These calculated values have been blurred a little, so none is exact.

Using approximate DFT-HSE06, we find that the binding energy for neutral defects (positive if bound) for the lithium–sulfur complex (LiGa–SO) in monoclinic gallium oxide is 2.73 eV.
For reference, the approximate DFT-HSE06 binding energy for neutral defects (positive if bound) for the oxygen–hydrogen complex (O$_{N}$–H$_{i}$) in aluminum nitride (AlN) is 4.31 eV.
Our approximate DFT-HSE06 estimate of the binding energy for neutral defects (positive if bound) for the sodium–hydrogen complex (Na$_{Sn}$–H$_{i}$) in α-tin monoxide (P4/nmm) is 0.88 eV.
Question: For Al on Zn's site next to S on O's site in wurtzite ZnO (P63mc), what is the binding energy for neutral defects (positive if bound) in approximate DFT-HSE06? Answer: about -0.34 eV.
The approximate DFT-HSE06 data give the binding energy for neutral defects (positive if bound) for the sulfur–silicon complex (SAs–SiGa) in gallium arsenide (GaAs) as about -0.20 eV.
What does approximate DFT-HSE06 give for the binding energy for neutral defects (positive if bound) of the cadmium–gallium complex (Cd$_{Ga}$–Ga$_{i}$) in gallium nitride (GaN)? about 3.6 eV.
Q: What is the approximate DFT-HSE06 binding energy for neutral defects (positive if bound) for the calcium–fluorine complex (Ca$_{Hf}$–F$_{i}$) in monoclinic hafnium oxide (remark: Ca_Hf–F_i(-1) can rearrange into a lower defect; the host may rearrange around Ca_Hf–F_i(-1); Ca_Hf–F_i can rearrange into a lower defect; the host may rearrange around Ca_Hf(0); the host may rearrange around F_i(0); F_i can rearrange into a lower defect)? A: 1.20 eV.
Applied to Ca on Zr's site next to N on O's site in monoclinic ZrO2 (P21/c) (remark: the host may rearrange around Ca_Zr–N_O(0); the host may rearrange around Ca_Zr(0)), approximate DFT-HSE06 gives the binding energy for neutral defects (positive if bound) as about 2.33 eV.
Based on approximate DFT-HSE06, the binding energy for neutral defects (positive if bound) for the nitrogen–vacancy complex (NO–VAl) in rhombohedral perovskite lanthanum aluminate is estimated at 4.40 eV.
